Approximate values from a learned model for real and hypothetical materials

| Formula | Functional | Remark | Predicted Tauc gap [eV] |
|---|---|---|---|
| amorphous Se-Te-As (42 at.% Te and 11 at.% As, balance Se) | ML-r2SCAN with HSE06's shift | a learned potential made the glass; this method failed a lab check | 0.79 |
| amorphous Se-Ge-Ga-S (7 at.% Ge, 7 at.% Ga and 5 at.% S, balance Se) | ML-r2SCAN with HSE06's shift | a learned potential made the glass; this method failed a lab check | 1.48 |